Surrogate-model predictions

Formula	Method	Remark	Work of separation [J m⁻²]
Cu(110) deposited on SrSn(010)	surrogate r²SCAN+rVV10	-	1.5
HfTe3(001) deposited on SrRuO3(010)	surrogate r²SCAN+rVV10	-	0.9
Fd-3m LaMg2(111) on Pnma TiSi(001)	surrogate r²SCAN+rVV10	-	2.3
Sb(0001)–ThO2(110) interface	surrogate r²SCAN+rVV10	this method failed a lab check: a work of adhesion's change between two substrates	0.5
Pt3Sn(111)–W5Si3(101) interface	surrogate r²SCAN+rVV10	this method has passed no lab check, and failed one on pairs that react	3.7
TiW(100) [bcc (100)] deposited on IrO2(100)	surrogate r²SCAN+rVV10	-	5.6
Pnma Ni2Si(101) on Im-3m Na(110)	surrogate r²SCAN+rVV10	-	1.7
KMgH3(100) deposited on BaO2(001)	surrogate r²SCAN+rVV10	-	0.3
Mo2C(101) deposited on NbAs(101)	surrogate r²SCAN+rVV10	-	3.9
Pa-3 PdAs2(111) on P6/mmm LaCu2(0001)	surrogate r²SCAN+rVV10	-	3.1
V(111) deposited on Th(100)	surrogate r²SCAN+rVV10	-	3.2
Im-3m Mo(110) on I-42d CuInSe2(101)	surrogate r²SCAN+rVV10	this method failed a lab check: work of separation	2.6
Ag(111) deposited on CaPtO3(110)	surrogate r²SCAN+rVV10	this method failed a lab check: work of separation	1.9
Tl(0001)–Y2Si2O7(111) interface	surrogate r²SCAN+rVV10	this method failed a lab check: a work of adhesion's change between two substrates	0.5
Cu(111) deposited on NdGa2(10-12)	surrogate r²SCAN+rVV10	-	2.4
RbLaS2(10-14) deposited on SiC2N4(110)	surrogate r²SCAN+rVV10	-	0.4
Hf3Te2(001) deposited on LuIr2(111)	surrogate r²SCAN+rVV10	-	1.3
Mo(110) deposited on Pt2Si(101)	surrogate r²SCAN+rVV10	-	3.9
Pd3Te2(110) deposited on Ag3Sn(100)	surrogate r²SCAN+rVV10	-	1.6
Ca2ZnN2(001) deposited on Sr2TiO4(001)	surrogate r²SCAN+rVV10	-	0.7
Hf5Ge3(10-10) deposited on Pd4Se(001)	surrogate r²SCAN+rVV10	-	4.9
TaAs2(20-1) deposited on RhTe(10-10)	surrogate r²SCAN+rVV10	-	1
Pt(111) deposited on KYS2(10-14)	surrogate r²SCAN+rVV10	this method failed a lab check: work of separation	1.3
VIr3(110) deposited on CuGaS2(110)	surrogate r²SCAN+rVV10	this method failed a lab check: work of separation	2.7